Estimates, from a fitted model

# ML-estimated band-gap energy [eV]; ML-estimated shear modulus [GPa]
SrCl2O6: 7.41 12
ZnHg3Se2Br4: 2.17 9
SbPd2Se2I3: 1.23 11
Pb3As0.06P1.94S8: 2.39 14
Eu0.59Ca0.41ErCuS3: 1.94 35
K2V2LaS7: 1.30 12
CsLiMnS2: 3.05 17
CsRbS: 3.28 7.0
BaSnAg2Se1.6S2.4: 1.61 15
Ba1.724H0.4894O1.9576Cl: 4.58 19
AgRhH4O4: 2.58 21
Ge0.94Sn0.06O2: 4.49 70
CsCd4Ga5Se12: 2.28 17
Gd3Sb2MoCl3O9: 2.79 31
MnHo2O4: 3.71 61
LiEu4InSe8: 1.20 21